a-HfSiO₄–crystalline Nb₃ZrN₄ interface | ML-r2SCAN (remark: a learned potential made the glass) | unrelaxed work of separation: 0.98 J/m^2
MoY on amorphous ZrO2 | ML-r2SCAN (remark: a learned potential made the glass) | unrelaxed work of separation: 3.97 J/m^2